Surrogate-model predictions

According to ML-estimated HSE06, Y on the Ga sublattice as a nearest neighbour of Ga at an interstitial site in wurtzite GaN in P63mc has a pair binding energy (Y_Ga(0) + Ga_i(+3) → Y_Ga–Ga_i(+3)) of 1 eV.

At the surrogate HSE06 level, a complex of a Be atom occupying a Ge site and La on the Ge site in quartz-type GeO2 (remark: shallow levels aren't counted) shows a thermodynamic charge transition level (+1/0) from the valence band of 1.5 eV.

At the ML-predicted r2SCAN level, interstitially diffusing C in charge state -2 in SiO2 in P3221 (α-quartz) shows a hopping barrier for long-range diffusion of 2.08 eV.

According to ML-predicted HSE06, Pd on Si's site next to interstitial N in diamond cubic Si in Fd-3m (remark: shallow levels aren't counted) has a ε(+1/0) − E_V of 0.38 eV.

According to estimated HSE06, a complex of carbon on the hafnium site and a fluorine interstitial in monoclinic HfO2 has an energy lowering upon pairing, C_Hf(-4) + F_i(-1) → C_Hf–F_i(-5) of -0.16 eV.

At the ML-predicted HSE06 level, interstitial K next to Ga on the In sublattice in zinc-blende InP shows a binding energy (positive if they attract) (Ga_In(0) + K_i(+1) → Ga_In–K_i(+1)) of 0.06 eV.

According to ML-estimated HSE06, N on O's site next to S on O's site in α-SnO has a binding energy (Fermi level at the conduction band's bottom) of 0.02 eV.

According to surrogate HSE06, a nearest-neighbor pair of a V_O vacancy and substitutional iron on the beryllium sublattice in wurtzite BeO in P63mc (remark: shallow levels aren't counted) has a ε(0/-1) referenced to the valence band edge of 6.94 eV.

According to ML-estimated r2SCAN, interstitial He in the +2 charge state in MoS2 (bulk 2H) has a rate-limiting migration barrier of 0.8 eV.

According to ML-HSE06, Pt on C's site next to interstitial Na in 4H-SiC has a binding energy with the Fermi level at the valence band's top of -0.65 eV.

According to estimated HSE06, P in place of one O atom beside a N atom occupying an O site in rutile SnO2 (remark: shallow levels aren't counted) has a ε(+2/0) above the valence band maximum of 2.24 eV.

According to ML-predicted HSE06, the F_N substitutional defect and substitutional P on the N site side by side in hexagonal BN (remark: shallow levels aren't counted) has a location of ε(0/-1) above the valence band edge of 5.06 eV.